Q: What does ML-r2SCAN+rVV10 give for I41/a SrAu2O4(100) on P-3m1 BaMg2Sb2(0001) (remark: this method failed a lab check)?
A: The work of interfacial separation is 2.82 J m⁻².

Q: What does ML-DFT-HSE06 give for Ag6BiBr12 in R-3?
A: The estimated E_gap is 0.00 eV.

Q: What does ML-DFT-r2SCAN give for the (02-21) surface of HfZr3C2 in R-3m?
A: The vacuum work function is 3.49 eV.

Task: estimate the ML-DFT-r2SCAN result for EuV6S8(10-11) in R-3.
Answer: surface energy per unit area 0.69 J m⁻²